Values estimated by a neural network (not first-principles results).

Calculations on cubic Cd4TePo3 (P-43m, cubic) with ML-r2SCAN+rVV10 yield a universal anisotropy of 1.04. With ML-r2SCAN, we obtain for Au2GaAl3 (C2) a universal anisotropy of 1.14. Calculations on monoclinic Au2Pd5Ag5 (P2/c, monoclinic) with ML-r2SCAN yield a universal anisotropy of 1.06. With ML-r2SCAN, we obtain for La4CoSi (C2/c) a universal anisotropy of 1.05. With ML-r2SCAN, we obtain for tetragonal IrRu2 (I4/mmm, tetragonal) a universal anisotropy of 0.207. Calculations on Ca6YIn2Sn4Pt2 (P4mm) with ML-r2SCAN yield a universal anisotropy of 0.36. Calculations on tetragonal AlSnPd2Co2Mn2 (P-4m2, tetragonal) with ML-r2SCAN yield a universal anisotropy of 1.10. With ML-r2SCAN+rVV10, we obtain for monoclinic ordered KAlTe0.5Se1.5 (C2, monoclinic) a universal anisotropy of 1.65. Calculations on monoclinic CoCr3As4 (P2/m, monoclinic) with ML-r2SCAN yield a universal anisotropy of 0.54. Calculations on orthorhombic ordered Hf3Zr3Si0.25Ge0.75As2 (Amm2, orthorhombic) with ML-r2SCAN yield a universal anisotropy of 0.203. With ML-r2SCAN, we obtain for Ta2CuGa3 (P63/mmc) a universal anisotropy of 0.0201. Calculations on tetragonal Cr2CaSb2 (I4/mmm, tetragonal) with ML-r2SCAN yield a universal anisotropy of 1.22. With ML-r2SCAN, we obtain for hexagonal PtCoMnTi (P6/mmm, hexagonal) a universal anisotropy of 0.66. With ML-r2SCAN, we obtain for BaCaCu4Ge2 (P-6m2) a universal anisotropy of 3.4. Calculations on tetragonal AlSnCu4Sc2 (P4/mmm, tetragonal) with ML-r2SCAN yield a universal anisotropy of 0.84. Calculations on monoclinic V6Sc3LaO4 (Cm, monoclinic) with ML-r2SCAN yield a universal anisotropy of 0.38.